amorphous 58.9SiO2·22.7B2O3·18.4ZrO2 by ML-r²SCAN (remark: a learned potential made the glass) → static dielectric constant 5.1
amorphous 64La2O3·36Al2O3 by ML-r²SCAN (remark: a learned potential made the glass) → static dielectric constant 20